Estimates for ideal, clean interfaces

1. SnSe(100) (Pnma)/Li$_{2}$CeP$_{2}$(0001) junction: ML-estimated r²SCAN+rVV10 work of separation 0.44 J/m²
2. Bi$_{2}$Te$_{2}$S(0001)/SrZn$_{2}$P$_{2}$(0001) junction: ML-estimated r²SCAN+rVV10 work of separation 0.5 J/m²